Calculated results with some random noise added

* monoclinic HfO2 (P21/c), In on the Hf site paired with a Sn atom occupying a Hf site: approximate HSE06 0/-1 level below the conduction band minimum 5.02 eV
* alpha-Al2O3, single Ca atom replacing Al in the first coordination shell of a single Cl atom replacing O: approximate HSE06 binding energy (positive if they attract) (between neutral defects) 8.64 eV
* β-Ga2O3, Mg on Ga's site next to N on O's site: approximate HSE06 (remark: Mg_Ga–N_O(+1) is lower with its parts further apart; Mg_Ga–N_O(+1) has rearranged away from the named sites; the host may rearrange around Mg_Ga–N_O(+1)) transition level above valence band (+1/0) 1.69 eV
* diamond cubic Si (Fd-3m), nearest-neighbor pair of substitutional boron on the silicon sublattice and an aluminum atom occupying a silicon site: approximate HSE06 (remark: Al_Si–B_Si(0) may not be converged) 0/-1 charge-state transition energy above the VBM -0.23 eV